Within ML-r2SCAN+U, BaMnYF7 (space group C2/c) (at 300 K) is found to have a κL (isotopically pure) of 1.22 W/m·K.